Surrogate-model predictions

ML-predicted r2SCAN+rVV10 gives Cmmm BiTi$_{8}$O$_{7}$ (010) with a Pm$\bar{3}$m LuMg (110) overlayer an ideal work of separation (W$_{sep}$) of 2.23 J m-2. ML-predicted r2SCAN+rVV10 predicts that Fm$\bar{3}$m LiI (110) with a Fm$\bar{3}$m NiO (100) overlayer has an ideal work of separation (W$_{sep}$) of 0.37 J m-2. ML-predicted r2SCAN+rVV10 gives Immm CsS (101) with a R$\bar{3}$m BaSiF$_{6}$ (11$\bar{2}$0) overlayer an ideal work of separation (W$_{sep}$) of 0.27 J m-2. ML-predicted r2SCAN+rVV10 gives I4/mmm Sr$_{4}$P$_{2}$O (101) with a P6$_{3}$/mmc Sr (0001) overlayer (remark: this method failed a lab check: work of separation) an ideal work of separation (W$_{sep}$) of 0.68 J m-2. ML-predicted r2SCAN+rVV10 gives P4/mbm Nb$_{3}$Si$_{2}$ (111) with a Pm$\bar{3}$m TbHg (100) overlayer an ideal work of separation (W$_{sep}$) of 3.03 J m-2. ML-predicted r2SCAN+rVV10 gives P4/mbm Mo$_{3}$B$_{2}$ (100) with a P2$_{1}$/m MoTe$_{2}$ (001) overlayer an ideal work of separation (W$_{sep}$) of 1.92 J m-2. ML-predicted r2SCAN+rVV10 gives P2$_{1}$3 FeSi (100) with an I$\bar{4}$ ZnIn$_{2}$Te$_{4}$ (100) overlayer an ideal work of separation (W$_{sep}$) of 1.08 J m-2. ML-predicted r2SCAN+rVV10 predicts that I4/mcm BaTe2(112) on P-4m2 InGaP2(100) [zincblende (110)] has an ideal work of separation (W$_{sep}$) of 0.75 J m-2. ML-predicted r2SCAN+rVV10 predicts that Cu (001)/Ta-terminated ε-Fe2N-structured Ta$_{2}$N (0001) (remark: this method has passed no lab check, and failed one on pairs that react) has a separation work of 4.45 J m-2. ML-predicted r2SCAN+rVV10 gives Y (0001)/CrB-structured NbB (111) (remark: this method has passed no lab check, and failed one on pairs that react) a separation work of 3.27 J m-2. ML-predicted r2SCAN+rVV10 gives P-4m2 Si3Ge(110) [diamond structure (100)] on P63/mmc MoS2(0001) an ideal work of separation (W$_{sep}$) of 0.21 J m-2. ML-predicted r2SCAN+rVV10 predicts that Pm$\bar{3}$m ZrIr$_{3}$ (100) with an Im$\bar{3}$m Fe (110) overlayer has an ideal work of separation (W$_{sep}$) of 5.02 J m-2. ML-predicted r2SCAN+rVV10 predicts that Fddd TiSi2(001) on Fm-3m TbN(100) (remark: this method failed a lab check: work of separation) has an ideal work of separation (W$_{sep}$) of 1.97 J m-2. ML-predicted r2SCAN+rVV10 gives P4$_{2}$/nmc Zn$_{3}$P$_{2}$ (100) with a Pmmn RuB$_{2}$ (110) overlayer (remark: this method failed a lab check: work of separation) an ideal work of separation (W$_{sep}$) of 2.26 J m-2. ML-predicted r2SCAN+rVV10 gives Pt (111)/TiO$_{2}$ (101) (rutile type) (remark: this method failed a lab check: a work of adhesion's change between two substrates) a separation work of 1.09 J m-2. ML-predicted r2SCAN+rVV10 predicts that P3$_{2}$21 SiO$_{2}$ (10$\bar{1}$1) with an Im$\bar{3}$m Ir$_{3}$Ge$_{7}$ (110) overlayer (remark: this method failed a lab check: work of separation) has an ideal work of separation (W$_{sep}$) of 1.52 J m-2. ML-predicted r2SCAN+rVV10 gives P-6m2 WC(10-10) on P63/mmc CuScO2(10-10) (remark: this method failed a lab check: work of separation) an ideal work of separation (W$_{sep}$) of 0.95 J m-2. ML-predicted r2SCAN+rVV10 gives P6$_{3}$mc GaN (10$\bar{1}$0) with a Cmmm Nb$_{5}$B$_{6}$ (010) overlayer (remark: this method failed a lab check: work of separation) an ideal work of separation (W$_{sep}$) of 3.01 J m-2. ML-predicted r2SCAN+rVV10 gives I4/mmm Pt$_{2}$Si (112) with a Fd$\bar{3}$m HfW$_{2}$ (100) overlayer an ideal work of separation (W$_{sep}$) of 4.76 J m-2. ML-predicted r2SCAN+rVV10 gives I4/mcm TiSb$_{2}$ (110) with a P6$_{3}$/mmc Tb (10$\bar{1}$0) overlayer an ideal work of separation (W$_{sep}$) of 2.67 J m-2. ML-predicted r2SCAN+rVV10 predicts that P63/mmc Cd(0001) on Pm-3m MgPd(110) has an ideal work of separation (W$_{sep}$) of 1.75 J m-2. ML-predicted r2SCAN+rVV10 predicts that Fm$\bar{3}$m MgS (100) with a P4/mbm Hf$_{3}$Si$_{2}$ (111) overlayer (remark: this method failed a lab check: work of separation) has an ideal work of separation (W$_{sep}$) of 1.1 J m-2. ML-predicted r2SCAN+rVV10 gives P4$_{1}$2$_{1}$2 SiO$_{2}$ (100) with a Pnma Ca$_{3}$AsN (100) overlayer an ideal work of separation (W$_{sep}$) of 3.23 J m-2. ML-predicted r2SCAN+rVV10 predicts that Pm-3m HfIr3(110) on Pbam Y4C5(100) has an ideal work of separation (W$_{sep}$) of 3.37 J m-2. ML-predicted r2SCAN+rVV10 gives I4/m Ti$_{5}$Te$_{4}$ (110) with a Cmcm ScSi (010) overlayer an ideal work of separation (W$_{sep}$) of 1.3 J m-2. ML-predicted r2SCAN+rVV10 gives P$\bar{6}$2m TaN (11$\bar{2}$0) with a P4/mmm BaNb$_{4}$O$_{6}$ (001) overlayer an ideal work of separation (W$_{sep}$) of 1.9 J m-2. ML-predicted r2SCAN+rVV10 gives Pnma PtSi (101) with a P6/mmm YSi$_{2}$ (11$\bar{2}$0) overlayer an ideal work of separation (W$_{sep}$) of 2.26 J m-2. ML-predicted r2SCAN+rVV10 predicts that P$\bar{3}$1m InSiTe$_{3}$ (0001) with an I4/mmm TiAl$_{3}$ (101) overlayer (remark: this method failed a lab check: work of separation) has an ideal work of separation (W$_{sep}$) of 1.35 J m-2. ML-predicted r2SCAN+rVV10 predicts that Y (0001)/HfO$_{2}$ (110) (polar orthorhombic hafnia type) (remark: this method failed a lab check: a work of adhesion's change between two substrates) has a separation work of 2.28 J m-2. ML-predicted r2SCAN+rVV10 gives I4/mmm La$_{2}$BiO$_{2}$ (103) with a P6$_{3}$/mmc Ti (10$\bar{1}$0) overlayer an ideal work of separation (W$_{sep}$) of 2.31 J m-2. ML-predicted r2SCAN+rVV10 gives I$\bar{4}$3d Y$_{2}$C$_{3}$ (100) with a Fm$\bar{3}$m Al (110) overlayer an ideal work of separation (W$_{sep}$) of 1.87 J m-2. ML-predicted r2SCAN+rVV10 gives I41/a CaWO4(101) on C2/c CaGa4O7(110) an ideal work of separation (W$_{sep}$) of 1.02 J m-2.